Compound; Method; Remark; n-type barrier height [eV]
tetragonal ZrSiS(001)/trigonal La2O3(01-11) contact; ML-r2SCAN+rVV10 with HSE06 band edges; this method failed a lab check; 3.21